Machine-learning estimates for known or invented materials (not first-principles results).

K3BAs2 (C2/c), B vacancy by ML-HSE06 hybrid DFT (remark: further charges may be stable) → donor ionization energy (+/0) 1.6 eV
NiAl<sub>3</sub>V<sub>4</sub> (Pmmm, orthorhombic) by ML-r2SCAN meta-GGA → wavelength of the reflectance dip 567 nm
Tc<sub>2</sub>TaSr (P4/mmm, tetragonal) by ML-r2SCAN meta-GGA → Fermi-level DOS including spin-orbit effects 0.8 per eV per atom
film of Mg<sub>2</sub>Sn (111) on FeSi (100) by ML-r2SCAN+rVV10 → shortest interfacial contact distance 2.5 Å
P-3m1 CaCd2P2(0001) on P63mc GaN(10-10) by ML-r2SCAN+rVV10 → potential step due to the interface dipole -0.8 eV
GaAuCaBi (R3m, rhombohedral) by ML-r2SCAN+rVV10 → 550 nm reflectance 50 %
Ni<sub>2</sub>MnTi<sub>5</sub>Sb<sub>2</sub>Se<sub>15</sub> (Imm2, orthorhombic) by ML-r2SCAN+rVV10 → root mean square (RMS) electron velocity on the Fermi surface 2.2 ×10⁵ m/s
CdBi2ZrO6 (R3) by ML-r2SCAN meta-GGA → zero-point energy 51 meV per atom